Estimated by a model fitted to DFT

| compound | theory | remark | work of interfacial separation [J m⁻²] |
|---|---|---|---|
| film of rhombohedral RbNdO2(0001) on cubic ZrO2(111) | ML-estimated r2SCAN+rVV10 | - | 0.44 |
| film of monoclinic Te2O5(001) on antiperovskite K3AuO(110) | ML-estimated r2SCAN+rVV10 | - | 0.93 |
| film of WC-type ZrTe(11-20) on α-Mg3Sb2(0001) | ML-estimated r2SCAN+rVV10 | this method failed a lab check: work of separation | 0.99 |
| P-3m1 ZrTe2(0001) on Pnma Ir2Si(001) | ML-estimated r2SCAN+rVV10 | - | 0.99 |